Estimated by a model fitted to DFT

A complex of O-site F and Si-site Sr in low quartz (silicon(IV) oxide) was studied in ML-HSE, where its binding energy for (F$_\text{O}$-Sr$_\text{Si}$) (q = -1) from F$_\text{O}$ (q = +1) + Sr$_\text{Si}$ (q = -2) (> 0 is attractive) equals 4.32 eV.